formula & space group & case & method & result \\
\hline
monoclinic Tl$_{2}$Te$_{2}$O$_{5}$ & P2$_{1}$/c & calculated at 300 K & ML-r2SCAN+rVV10 & monoisotopic lattice thermal conductivity 0.69 W/m·K \\
SrVO2(AsO4) & P21/c & at 300 K & ML-DFT-r2SCAN & monoisotopic lattice thermal conductivity 2.17 W/m·K \\
As5S3O2 & P21/c & temperature: 300 & ML-r2SCAN+rVV10 & isotropic average of the lattice thermal conductivity tensor at 300 K without isotopic disorder (phonon Boltzmann equation, r2SCAN meta-GGA) 0.87 W/m·K \\
TlU$_{2}$RuO$_{6}$ & P2$_{1}$/c & at 300 K & ML-DFT-r2SCAN & monoisotopic lattice thermal conductivity 2.23 W/m·K \\
Sr$_{2}$TbNbO$_{6}$ & P2$_{1}$/c & at 300 K & ML-DFT-r2SCAN & monoisotopic lattice thermal conductivity 2.66 W/m·K \\
monoclinic AgInTmNaO$_{4}$ & P2$_{1}$ & calculated at 300 K & ML-DFT-r2SCAN & monoisotopic lattice thermal conductivity 5.6 W/m·K \\
rhombohedral InZn$_{3}$PS$_{3}$ & R3m & calculated at 300 K & ML-r2SCAN+rVV10 & monoisotopic lattice thermal conductivity 19.5 W/m·K \\
hexagonal Zr$_{2}$CuN$_{3}$ & P6$_{3}$/mmc & - & ML-DFT-r2SCAN & isotropic average of the lattice thermal conductivity tensor at 300 K without isotopic disorder (phonon Boltzmann equation, r2SCAN meta-GGA) 10.7 W/m·K \\
monoclinic TaScLaNaO$_{6}$ & Pc & calculated at 300 K & ML-r2SCAN+U & monoisotopic lattice thermal conductivity 2.79 W/m·K \\
triclinic Ni$_{3}$V$_{2}$Al$_{2}$O$_{11}$ & P-1 & calculated at 300 K & ML-DFT-r2SCAN & monoisotopic lattice thermal conductivity 7.9 W/m·K \\
Mg14NiCrO16 & P4/mmm & at 300 K & ML-r2SCAN+U & monoisotopic lattice thermal conductivity 24.6 W/m·K \\
monoclinic Ba$_{2}$P$_{2}$Se$_{6}$ & P2$_{1}$/c & - & ML-r2SCAN+rVV10 & isotropic average of the lattice thermal conductivity tensor at 300 K without isotopic disorder (phonon Boltzmann equation, r2SCAN meta-GGA) 1.06 W/m·K \\
tetragonal Ca$_{3}$Cd$_{2}$SeS$_{4}$ & I-4m2 & - & ML-r2SCAN+rVV10 & isotropic average of the lattice thermal conductivity tensor at 300 K without isotopic disorder (phonon Boltzmann equation, r2SCAN meta-GGA) 5.0 W/m·K \\
trigonal TiAmSbO$_{6}$ & P312 & temperature: 300 & ML-DFT-r2SCAN & isotropic average of the lattice thermal conductivity tensor at 300 K without isotopic disorder (phonon Boltzmann equation, r2SCAN meta-GGA) 6.1 W/m·K \\
Zn2SbP3 & Cmc21 & - & ML-DFT-r2SCAN & isotropic average of the lattice thermal conductivity tensor at 300 K without isotopic disorder (phonon Boltzmann equation, r2SCAN meta-GGA) 31.2 W/m·K \\
cubic AuNa$_{3}$K$_{2}$O$_{4}$ & F-43m & temperature: 300 & ML-DFT-r2SCAN & isotropic average of the lattice thermal conductivity tensor at 300 K without isotopic disorder (phonon Boltzmann equation, r2SCAN meta-GGA) 2.63 W/m·K \\